Task: estimate the ML-r²SCAN+rVV10 with HSE06 band edges result for Pnma LaGaO3(100) on Fm-3m SrO(100).
Answer: conduction band offset E_c(LaGaO₃) − E_c(SrO) -0.6 eV

Q: What does ML-r²SCAN+rVV10 with HSE06 band edges give for SiC(100) [F4̄3m] with a LaCuO₂(011̄2) overlayer?
A: The conduction band offset E_c(LaCuO₂) − E_c(SiC) is 0.6 eV.

Q: What does ML-r²SCAN+rVV10 with HSE06 band edges give for BaWO₄(001) with a rhombohedral MoS₂(0001) overlayer?
A: The conduction band offset E_c(MoS₂) − E_c(BaWO₄) is -2.5 eV.

Task: estimate the ML-r²SCAN+rVV10 with HSE06 band edges result for Mg₂SiO₄(010) with a NdRhO₃(100) overlayer (remark: 4f levels left out).
Answer: conduction band offset E_c(NdRhO₃) − E_c(Mg₂SiO₄) -2.5 eV

Task: estimate the ML-r²SCAN+rVV10 with HSE06 band edges result for NbRuSb(100) with a NdSe₂(100) overlayer (remark: 4f levels left out).
Answer: conduction band offset E_c(NdSe₂) − E_c(NbRuSb) -0.5 eV

Q: What does ML-r²SCAN+rVV10 with HSE06 band edges give for Li₂PdO₂(011) with a NbFeSb(110) overlayer?
A: The conduction band offset E_c(NbFeSb) − E_c(Li₂PdO₂) is -0.1 eV.

Q: What does ML-r²SCAN+rVV10 with HSE06 band edges give for Pnna SnWO4(010) on F-43m GaAs(110)?
A: The conduction band offset E_c(SnWO₄) − E_c(GaAs) is -0.1 eV.

Task: estimate the ML-r²SCAN+rVV10 with HSE06 band edges result for Al₄CO₄(010) with a hexagonal CdS(112̄0) overlayer.
Answer: conduction band offset E_c(CdS) − E_c(Al₄CO₄) -1.9 eV

Q: What does ML-r²SCAN+rVV10 with HSE06 band edges give for Cs₂O(0001) with a Xe(100) overlayer?
A: The conduction band offset E_c(Xe) − E_c(Cs₂O) is -0.8 eV.

Q: What does ML-r²SCAN+rVV10 with HSE06 band edges give for F-43m AlAs(110) on P63mc InN(11-20), fit 3?
A: The conduction band offset E_c(AlAs) − E_c(InN) is 2.0 eV.

Task: estimate the ML-r²SCAN+rVV10 with HSE06 band edges result for hexagonal CdSe(112̄0) with an InSb(110) overlayer.
Answer: conduction band offset E_c(InSb) − E_c(CdSe) -0.1 eV

Task: estimate the ML-r²SCAN+rVV10 with HSE06 band edges result for Cu₂WS₄(001) with an AlInAs₂(001) [zincblende (100)] overlayer.
Answer: conduction band offset E_c(AlInAs₂) − E_c(Cu₂WS₄) 0.8 eV